# Estimates from a network trained on simulations for materials that may not exist (not calculations)

Calculations on RhGaO4 (P2/c) (at 300 K) with ML-r2SCAN+U yield a median τph (heat carriers) of 12 ps.